# ML estimates for possibly hypothetical materials

Formula & Theory & Remark & low-frequency dielectric constant \\
\hline
a-La0.49Si0.39Al0.12O1.695 & ML-DFT (r2SCAN) & a learned potential made the glass & 14.4 \\
a-CaO–Al2O3–SiO2–HfO2 (60.6 mol% CaO, 14.3 mol% Al2O3, 17.1 mol% SiO2, 8 mol% HfO2) & ML-DFT (r2SCAN) & a learned potential made the glass & 11.1 \\
amorphous Al76Zr13Bi11 oxide & ML-DFT (r2SCAN) & a learned potential made the glass & 12.2 \\
a-As45Se13Te42 & ML-DFT (r2SCAN) & a learned potential made the glass & 21.4 \\
amorphous Al75Hf11Si8La6 oxynitride with 23% N & ML-DFT (r2SCAN) & a learned potential made the glass & 11.2 \\
amorphous As40Ga38In22 oxide & ML-DFT (r2SCAN) & a learned potential made the glass & 10.9 \\
a-Y0.69Ti0.31O1.655 & ML-DFT (r2SCAN) & a learned potential made the glass & 20.9 \\
amorphous Ba59Hf41 oxynitride with 43% N & ML-DFT (r2SCAN) & a learned potential made the glass & 16.9 \\
amorphous Zr47Al45Hf8 oxide & ML-DFT (r2SCAN) & a learned potential made the glass & 16.7 \\
amorphous Sb47Ge18S35 & ML-DFT (r2SCAN) & a learned potential made the glass & 26.8 \\
a-Zr0.96B0.04O1.98 & ML-DFT (r2SCAN) & a learned potential made the glass & 23.7 \\
amorphous Hf54Ba46 oxynitride with 16% N & ML-DFT (r2SCAN) & a learned potential made the glass & 16.0 \\
a-La0.45Hf0.34Ta0.14Zr0.07O1.845 & ML-DFT (r2SCAN) & a learned potential made the glass & 22.2 \\
a-Al0.73Ga0.27O1.5 & ML-DFT (r2SCAN) & a learned potential made the glass & 9.3 \\
amorphous Al41Si25Ti24Y10 oxide & ML-DFT (r2SCAN) & a learned potential made the glass & 10.6 \\
a-Hf0.96W0.04OxNy (N/(N+O) = 0.47) & ML-DFT (r2SCAN) & a learned potential made the glass & 24.8 \\